ML-r2SCAN gives MnSn$_{2}$Te$_{2}$Ir$_{3}$Pd$_{12}$(11$\bar{2}$0) surface (space group P3m1) a surface energy per unit area of 1.38 J m-2.
ML-r2SCAN+U gives MoGdBa$_{2}$O$_{6}$(31$\bar{1}$) surface (space group C2/m) a surface energy per unit area of 0.96 J m-2.
ML-r2SCAN gives In$_{3}$Ca$_{5}$(112) surface (space group I4/mcm) a surface energy per unit area of 0.64 J m-2.
ML-r2SCAN gives Bi$_{2}$InHf(10$\bar{1}$4) surface (space group R$\bar{3}$m) a surface energy per unit area of 0.34 J m-2.
ML-r2SCAN predicts that Sc$_{6}$ZnMg$_{3}$O(0001) surface (space group R3m) has a surface energy per unit area of 1.08 J m-2.
ML-r2SCAN+rVV10 predicts that the (130) surface of Fe5Si (space group Cmmm) has a surface energy per unit area of 2.69 J m-2.
ML-LDA gives Ta$_{4}$CS$_{5}$(20$\bar{1}$) surface (space group C2/m) a surface energy per unit area of 0.55 J m-2.
ML-r2SCAN predicts that the (100) surface of ScNiCu4 (space group F-43m) has a surface energy per unit area of 1.72 J m-2.